gallium nitride (000-1) contacted by ScNi2
functional: ML-r2SCAN
interface energy per unit area: 0.57 J/m^2

BCo7GaTa2V2 (No. 40)
functional: ML-r2SCAN
modulus of rigidity: 110 GPa

C4H5Te4NSe (P-1)
functional: ML-HSE06
predicted Eg: 1.13 eV

Ag2Ca3Sn2 (No. 71)
functional: ML-r2SCAN
plasma frequency: 3.01 eV

melt-quenched amorphous Sb55Ge13Se32
functional: ML-r2SCAN+D3
remark: a learned potential made the glass
formation energy per atom (ΔEf): -0.04 eV/atom

Ag2AuF8 (No. 12)
functional: ML-HSE06
predicted Eg: 0.04 eV

RbTiVS4 (Cm), Ca on Rb's site, in the growth that favours it most
functional: ML-r2SCAN with HSE06 band edges
remark: further charges may be stable
formation energy for EF in the middle of the band gap: 0.32 eV

FHILa (No. 166)
functional: ML-r2SCAN+rVV10
formation enthalpy: -2.43 eV/atom